Estimated by a model fitted to DFT

zinc-blende GaAs (space group No. 216), interstitial cobalt atom neighboring an interstitial hydrogen atom; ML-HSE06; binding energy (positive if they attract) (between neutral defects): 1.75 eV
diamond cubic Si (space group Fd-3m), interstitial Cu next to interstitial F; ML-estimated HSE06; binding energy (positive if they attract) (Cu_i(+1) + F_i(-1) → Cu_i–F_i(0)): 0.86 eV
4H-SiC (space group No. 186), silicon-site niobium neighboring carbon-site sulfur; ML-predicted HSE06; binding energy (positive if they attract) (Nb_Si(-1) + S_C(+1) → Nb_Si–S_C(0)): 1.7 eV
HfZrO4 (space group Pc), Al on Zr's site next to Sc on Zr's site, an ordered alloy; ML-estimated HSE06; binding energy (positive if they attract) (Al_Zr(0) + Sc_Zr(0) → Al_Zr–Sc_Zr(0)): 1.18 eV
monoclinic HfO<sub>2</sub> (space group No. 14), nitrogen diffusing interstitially, q=-3; surrogate r2SCAN; migration barrier: 2.33 eV
monoclinic Ga<sub>2</sub>O<sub>3</sub>, gallium-site lithium neighboring oxygen-site tellurium; surrogate HSE06; binding energy (positive if they attract) (Fermi level at mid-gap): 2.34 eV
α-quartz SiO<sub>2</sub> (space group No. 154), silicon-site cadmium neighboring silicon-site tin; ML-predicted HSE06; binding energy (positive if they attract) (Cd_Si(+1) + Sn_Si(0) → Cd_Si–Sn_Si(+1)): 0.32 eV
corundum (Al<sub>2</sub>O<sub>3</sub>), aluminum-site sodium neighboring aluminum-site tin; ML-HSE06; binding energy (positive if they attract) (Fermi level at mid-gap): 1.12 eV